Rough figures, taken from calculations and perturbed at random

According to approximate r2SCAN, N atom at an interstitial site with charge -3 in rhombohedral LiTaO3 has an energy barrier for diffusion (excluding formation) (in all three dimensions) of 1.32 eV.

According to approximate r2SCAN, Zn interstitial carrying total charge +2 in rhombohedral LaAlO3 has an activation energy for migration (in all three dimensions) of 0.51 eV.

According to approximate r2SCAN, Sb_int with charge +5 in α-Al2O3 (remark: In r2SCAN a form with the displaced host atom further from the guest, or the host further rearranged, lies up to 0.7 eV below the lowest compact form) has a migration barrier (in all three dimensions) of 5.06 eV.

According to approximate r2SCAN, Ag on interstitial sites carrying total charge +1 in ZnO [P63mc] (wurtzite) has an activation energy for migration (within the (0 0 1) plane) of 0.05 eV.

At the approximate r2SCAN level, S atom at an interstitial site [-2] in rhombohedral YOF (remark: In r2SCAN a form with the displaced host atom further from the guest, or the host further rearranged, lies up to 0.2 eV below the lowest compact form) shows a long-range migration barrier (within the (0 0 1) plane) of 1.04 eV.